Surrogate-model predictions

Q: What does ML-predicted r2SCAN+rVV10 give for SrTe (100) with a Co2B (101) overlayer (remark: this method failed a lab check: work of separation)?
A: The interfacial work of separation is 1.13 J m⁻².

Q: What does ML-predicted r2SCAN+rVV10 give for Ta2N (0001) with a SrGa4 (112) overlayer?
A: The interfacial work of separation is 3.14 J m⁻².